Al1 Ca1 In1 Zn2 (I4mm) by ML-r2SCAN -> shear modulus 30 GPa
BaIn2(P2O7)2 (C2/c) by ML-HSE06 -> estimated band gap 6.2 eV
Tc1 W3 Zr2 (P63/mmc), (21-30) surface plane by ML-r2SCAN -> work function 3.9 eV
Te (tellurium) (R-3m), dilute Nb dopant by ML-r2SCAN+rVV10 -> heat of solution from its element -0.2 eV
F1 Nb1 O4 Zr1 (C2/c), at 300 K by ML-r2SCAN -> isotopically pure lattice thermal conductivity 4 W/(m K)
CsPbI3 (caesium lead triiodide) (Pnma) by ML-HSE06 -> electronic permittivity 4.7
B1 Co3 Ga1 Gd1 (P6/mmm), (10-10) surface plane by ML-r2SCAN -> surface energy 2.0 J/m2
AlGaN (93.75% Al)–Mg0.3125Cd0.125Zn0.5625O heterointerface on ZnO(0001) by ML-HSE06 + SOC (remark: this method failed a lab check) -> electron barrier from the first layer into the second -1.4 eV
ordered Hg0.5Zn0.5SnP2 (I-42m) by ML-HSE06 -> estimated band gap 0.8 eV
PbZr0.5Ti0.5O3–BaZrO3 heterointerface on LaAl0.5Sc0.5O3(001) by an ML model of a dielectric-dependent hybrid + SOC (remark: this method failed a lab check) -> electron barrier from the first layer into the second 0.8 eV
film of Immm Na2PtO2(001) on P-4m2 AlGaAs2(100) [zincblende (110)] by ML-r2SCAN+rVV10 with HSE06 band edges -> valence offset (film less substrate) 0.5 eV
AgTa0.25Nb0.75O3–PbTiO3 heterointerface on KNbO3(001) by an ML model of a dielectric-dependent hybrid + SOC (remark: this method failed a lab check) -> hole barrier from the first layer into the second -0.4 eV
In1 La4 Pd3 (Im-3m), neutral In monovacancy, In-rich by ML-r2SCAN -> formation energy 1.4 eV
In(101) contact to 1L-WSe2 by ML-r2SCAN+rVV10 -> unrelaxed work of separation 0.4 J/m²
YSBr (P-31m), interstitial Y, in the growth that favours it most by ML-r2SCAN with HSE06 band edges (remark: further charges may be stable) -> formation energy with Fermi level in mid gap -1.3 eV
Cmcm CrB(010) grown on Fm-3m LiCl(100), fit 2 by ML-r2SCAN+rVV10 (remark: this method failed a lab check) -> work of separation 0.7 J/m²
film of Fddd Ag2SeO4(011) on R-3m Bi2Te3(0001) by ML-r2SCAN+rVV10 with HSE06 band edges -> valence offset (film less substrate) -0.7 eV
Si17Sr15Bi7.5O60.4 glass by ML-r2SCAN (remark: a learned potential made the glass) -> static dielectric constant 11
F4 Lu2 O1 (Pmc21) by ML-r2SCAN -> estimated band gap 6.1 eV
As3 Y1 Zr2 (Immm) by ML-r2SCAN -> plasma frequency 4.9 eV
Al1 Ga1 S3 (R-3m) by ML-r2SCAN+rVV10 -> estimated band gap 2.2 eV
SrSb2Te4 (P3121), at 300 K by ML-r2SCAN+rVV10 -> isotopically pure lattice thermal conductivity 0.8 W/(m K)
Zn2P2S6 (zinc hexathiohypodiphosphate) (R-3) by ML-G0W0 with spin-orbit coupling -> estimated band gap 3.5 eV
film of Ir(001) on BeAl2O4(101) (olivine type) by ML-r2SCAN+rVV10 (remark: this method failed a lab check) -> work of separation 1.7 J/m²